Bi3O4F (space group R-3m) / ML-r2SCAN / valence-band hole effective mass 2.3 mₑ
C18H17NO3S (space group P-1) / ML-r²SCAN+rVV10 / valence-band hole effective mass 11 mₑ